All results below come from a machine-learned surrogate that estimates what the named method would give; none is a calculation or measurement. Some random noise has been added.

The surrogate r2SCAN+rVV10 result for the work of separation after relaxation of Li(110) bonded to HfC(110) with a sheet density of 9.3e14 B atoms per cm² in between (remark: this method has passed no lab check, and failed one on pairs that react) is about 1.9 J m⁻².
The surrogate r2SCAN+rVV10 relaxed adhesion energy (work per area to split the interface, minimized over which surface keeps the impurity) for the Cu(111)/B2O3(01-11) stack with 11.5 atoms of S per square nanometre between the layers (remark: this method failed a lab check: a work of adhesion's change between two substrates) is 0.4 J m⁻².
For Ag(111) on B-terminated TiB2(0001) with 10.8 atoms of P per square nanometre where the two meet (remark: this method has passed no lab check, and failed one on pairs that react), the separation energy per unit area (after relaxation, impurity kept on the side that minimizes the energy) expected from surrogate r2SCAN+rVV10 is 1.39 J m⁻².
With exchange and correlation described by surrogate r²SCAN, the relaxed adhesion energy (work per area to split the interface, minimized over which surface keeps the impurity) for Co(0001) on Ta3N5(011) with 0.71 ML of H where the two meet (remark: not checked against measurements) is 0.66 J m⁻².
The surrogate r²SCAN prediction for the separation energy per unit area (after relaxation, impurity kept on the side that minimizes the energy) of W(110) in contact with Ta2C(01-11) across an interface containing 1.0e15 atoms/cm² of Cl (remark: not checked against measurements) is about 1.2 J m⁻².
